Output of a DFT surrogate for known or invented materials (not first-principles results)

ML-r²SCAN predicts that Al4Ni3B5N (P213) has an incompressibility of 200 GPa.